Compound	Space group	Case	Functional	Remark	(1+/0) charge transition level above the VBM [eV]
CuZn2GaS4	I-42m	Mg on Cu's site	ML-HSE06 hybrid DFT	further charges may be stable	2.61
molybdenum sulfide selenide	P6_3mc, No. 186	hydrogen interstitial defect (H_{i})	ML-r²SCAN+rVV10 with HSE06 band edges	further charges may be stable	0.96